non-crystalline indium zinc hafnium gallium oxide (In0.42Zn0.29Hf0.16Ga0.13O1.435) by ML-r2SCAN+rVV10 (remark: a learned potential made the glass) → elastic modulus 109 GPa
CaAg8(100) surface (space group #139) by ML-r²SCAN → electron work function 3.73 eV
Y4C3 (space group #220) by ML-r2SCAN+rVV10 → bulk modulus B 91 GPa
Zr3WS8 (space group #149), interstitial tungsten (W(i)) diffusion, ion charge: 1, path: the easiest by ML-r2SCAN+rVV10 on a learned potential's paths → migration energy barrier 1.32 eV
Al3B2PC5 (space group #8) by ML-r2SCANh → static dielectric constant 9.9
SrCa24Y3Mg (space group Immm) by ML-r2SCAN+rVV10 → ω_p 1.87 eV
Er5Au3 (space group #191) by ML-HSE06 (remark: 4f levels left out) → estimated bandgap energy 0.00 eV
SrPd2(111) on AlP(100) by ML-r2SCAN+rVV10 (remark: this method failed a lab check) → ideal work of separation (W_sep) 2.15 J/m²